# A fitted model's guesses (not first-principles results)

ML-r2SCAN+rVV10 run on trigonal RbY2AsS2 in P-3m1, #164 finished: isotopically pure average lattice thermal conductivity at 300 K (r2SCAN, BTE) = 4.7 W/mK
ML-r2SCAN meta-GGA run on triclinic K5Mo4SbO16 in P-1, #2 finished: electron effective mass m* = 11.0 mₑ
ML-HSE06 hybrid DFT run on Ca2FeOsO6 in Pna21 finished: high-frequency dielectric constant = 5.50
ML-r2SCAN meta-GGA run on ZrAl3 on AlN(10-10) finished: interface energy E_int = 2.12 J m⁻²
ML-r2SCAN+rVV10 run on RbCu9Sn4 in R-3m finished: shear modulus G = 34.0 GPa
ML-HSE06 hybrid DFT run on trigonal HgBi2Pt2Se6 in P-31m, #162 (remark: without LO-TO splitting) finished: maximum zone-center phonon frequency (no LO-TO splitting) = 204 cm-1
ML-r2SCAN+rVV10 with HSE06 band edges run on cubic K2O (111)/rhombohedral SrCeN2 (10-14) finished: E_v(K2O) - E_v(SrCeN2) = -1.01 eV
ML-r2SCAN meta-GGA run on Si (001)–CoGa3 interface, with interfacial Mg finished: interface energy E_int = 0.77 J m⁻²